Estimates for ideal, clean interfaces

ML-r²SCAN+rVV10 predicts that a hexagonal Ta2GaC(0001)/cubic YPtSb(110) junction (remark: this method failed a lab check: work of separation) has a work of separation W_sep of 3.14 J/m2.